According to ML-DFT-r2SCAN, ZrAl$_{7}$CrGa$_{2}$Pt$_{8}$ [P2$_{1}$] has a root mean square (RMS) electron velocity on the Fermi surface of 4.01 ×10⁵ m/s.

According to ML-DFT-r2SCAN, YHfRhAu [F$\bar{4}$3m] has a root mean square (RMS) electron velocity on the Fermi surface of 5.94 ×10⁵ m/s.